## Tl3ZnAsIr3Se11 (Pmm2)
ML-r²SCAN+rVV10 results
zero-point energy: 25.9 meV per atom

## Zr9Re4P (P63/mmc)
ML-DFT (r2SCAN) results
zero-point energy: 28.7 meV per atom

## Bi3GaS6 (R3m)
ML-r²SCAN+rVV10 results
zero-point energy: 30.1 meV per atom

## MgNi3Si8 (Pm-3m)
ML-DFT (r2SCAN) results
zero-point energy: 52.6 meV per atom

## ordered Mg0.5Hg0.5S (R-3m)
ML-DFT (r2SCAN) results
zero-point energy: 35.9 meV per atom

## Ba5Ca3Te8 (R-3m)
ML-r²SCAN+rVV10 results
zero-point energy: 17.6 meV per atom

## Sr3Tl2Se6 (C2/m)
ML-r²SCAN+rVV10 results
zero-point energy: 19.5 meV per atom

## SrYAgSe3 (P21/m)
ML-r²SCAN+rVV10 results
zero-point energy: 22.8 meV per atom

## BaAlSiH (P3m1)
ML-DFT (r2SCAN) results
zero-point energy: 76 meV per atom

## Cs3SbO3 (P213)
ML-DFT (r2SCAN) results
zero-point energy: 35.2 meV per atom

## BaCo2P2 (I4/mmm)
ML-DFT (r2SCAN) results
zero-point energy: 41.2 meV per atom

## Ga6Sb4Cl7F27 (R-3m)
ML-DFT (r2SCAN) results
zero-point energy: 47.7 meV per atom